Surrogate-model predictions

| compound | functional | remark | work of separation [J/m^2] |
|---|---|---|---|
| P-31m Ta2N(0001) on Fd-3m Ti2C(111) | ML-predicted r2SCAN+rVV10 | - | 6.6 |
| F-43m DyNiSb(110) on Pnma LaGaO3(100) | ML-predicted r2SCAN+rVV10 | - | 1.6 |
| Ti5Si4(101)/LaZn5(11-21) interface | ML-predicted r2SCAN+rVV10 | - | 2.8 |
| Bi(0001) in contact with Co-terminated CoSi(111) (FeSi type) | ML-predicted r2SCAN+rVV10 | this method has passed no lab check, and failed one on pairs that react | 1 |
| Be(0001) in contact with O-terminated PdCoO2(0001) (delafossite type) | ML-predicted r2SCAN+rVV10 | this method has passed no lab check, and failed one on pairs that react | 3.7 |
| Pt(111)/GaSb(110) interface | ML-predicted r2SCAN+rVV10 | this method failed a lab check: work of separation | 2.6 |
| NbAu2(10-10)/V3B2(110) interface | ML-predicted r2SCAN+rVV10 | - | 5.3 |
| CoSi(111)/CaMg2N2(0001) interface | ML-predicted r2SCAN+rVV10 | this method failed a lab check: work of separation | 2.5 |
| Fm-3m PaAs(100) on Pm-3m NiAl(111) | ML-predicted r2SCAN+rVV10 | - | 2.7 |
| PmPo(100)/Mo(110) interface | ML-predicted r2SCAN+rVV10 | - | 2.3 |
| C2/m Ga2O3(100) on R-3m CuFeO2(01-12) | ML-predicted r2SCAN+rVV10 | - | 1.8 |
| LiPd(0001)/Ru(10-10) interface | ML-predicted r2SCAN+rVV10 | - | 3.6 |
| K3Sb(0001)/FeAs2(001) interface | ML-predicted r2SCAN+rVV10 | - | 0.8 |
| P4/nmm LaCuOS(101) on P-3m1 BaMg2P2(0001) | ML-predicted r2SCAN+rVV10 | - | 1 |
| CuInTe2(001)/CdAs2O6(10-11) interface | ML-predicted r2SCAN+rVV10 | - | 0.5 |
| P6322 Ni3N(11-21) on R-3m RbDyS2(0001) | ML-predicted r2SCAN+rVV10 | this method failed a lab check: work of separation | 0.5 |
| AlB2-type YSi2(11-20)/TiB(101) interface | ML-predicted r2SCAN+rVV10 | - | 3.1 |
| Ta(110)/rhombohedral LaAlO3(10-14) interface | ML-predicted r2SCAN+rVV10 | this method failed a lab check: work of separation | 1.9 |
| Ru2Si(100)/Bi2GeO5(100) interface | ML-predicted r2SCAN+rVV10 | this method failed a lab check: work of separation | 2.7 |
| monoclinic MoO2(010)/Be(0001) interface | ML-predicted r2SCAN+rVV10 | - | 3.1 |
| TiSi2(010) [Cmcm]/MnAl(001) interface | ML-predicted r2SCAN+rVV10 | - | 3.7 |
| RbLaO2(10-14)/K3OI(100) interface | ML-predicted r2SCAN+rVV10 | - | 0.8 |
| ZrW2(111)/NbSi2(10-10) interface | ML-predicted r2SCAN+rVV10 | - | 5 |
| LuMg(100)/CoSi(110) interface | ML-predicted r2SCAN+rVV10 | - | 3.6 |